{"formula": "BaBiO₃ (barium bismuth oxide)", "sg": "#62", "case": "(201) face", "xc": "ML-DFT-r2SCAN", "WF [eV]": 4.27}
{"formula": "HfZrRu2", "sg": "Fm-3m", "case": "(110) surface", "xc": "ML-DFT-r2SCAN", "WF [eV]": 4.24}